Calculated results with some random noise added

Compound; Symmetry; Case; Functional; Remark; Result
α-Al2O3; -; Zn occupying one Al site and Zr substituting for Al on neighbouring sites; approximate HSE06; "Zn_Al–Zr_Al(-3) has rearranged away from the named sites; some electrons of Zn_Al–Zr_Al(-3) may be the host's own"; location of ε(-1/-3) above the valence band edge 8.12 eV
β-Ga2O3; -; In on Ga's site next to interstitial H; approximate HSE06; at or just beyond a band edge in HSE06; thermodynamic +1/-1 level above the valence band 3.67 eV
diamond cubic Si; -; Te occupying one Si site in the first coordination shell of Sn substituting for Si; approximate HSE06; -; ε(+1/0) − E_V 0.61 eV
cubic GaAs; -; single Te atom replacing As next to As on the Ga sublattice; approximate HSE06; at or just beyond a band edge in HSE06; energy of the +2/+1 transition above the valence band top -0.07 eV
cubic InP; F-43m; vacancy left by a missing In atom next to the V_P defect; approximate HSE06; -; +1/0 level, VBM-referenced -0.49 eV
InGaZnO4; P2/m; Zn on Ga's site next to a vacancy of Ga, an ordered alloy; approximate HSE06; Zn_Ga–v_Ga(-4) may not be converged; transition level above valence band (-3/-4) 2.21 eV
Hf0.5Zr0.5O2 in hafnia's polar orthorhombic form, with Hf and Zr in alternate (001) planes; -; C on O's site next to Ti on Hf's site; approximate HSE06; the host may rearrange around C_O–Ti_Hf(+4); (+4/+2) level measured from the valence band maximum 2.64 eV
cubic In2O3; -; Zn on In's site next to Zr on In's site; approximate HSE06; -; thermodynamic +1/0 level above the valence band 0.81 eV
polar orthorhombic HfO2; Pca21; substitutional La on the Hf sublattice; approximate HSE06; -; transition level above valence band (0/-1) 0.89 eV
cubic BN; -; Si on B's site next to a vacancy of B; approximate HSE06; -; transition level above valence band (+1/0) 1.02 eV
rhombohedral LaAlO3; -; N on the O site beside a F_O substitution; approximate HSE06; -; +1/0 level relative to the VBM 2.21 eV